Surrogate-model predictions

| Crystal | Method | Ideal work of separation [J/m2] |
|---|---|---|
| LaCu₂(0001)/Mg(0001) interface | surrogate r²SCAN+rVV10 | 2.01 |
| Li(111)/VH₂(111) interface | surrogate r²SCAN+rVV10 | 1.52 |